Machine-learning estimates, not calculations

surrogate r2SCAN+rVV10 predicts that an I4_122 CdAs2 (100)/R-3m LaCuO2 (11-20) junction has a work per unit area to separate the interface into two free surfaces of 0.8 J/m². surrogate r2SCAN+rVV10 gives a P4/nmm SnO (001)/R-3m Ca2PI (10-14) junction a work per unit area to separate the interface into two free surfaces of 0.3 J/m².